Estimated by a model fitted to DFT

ML-estimated r2SCAN+rVV10 gives a tetragonal iron platinum (100)/hexagonal AuSn(0001) junction a work of separation per unit area of 3.3 J/m^2. ML-estimated r2SCAN+rVV10 predicts that Zr(0001) on AlN(10−10) (wurtzite structure) (remark: this method failed its lab check) has an interface separation energy of 2.9 J/m^2.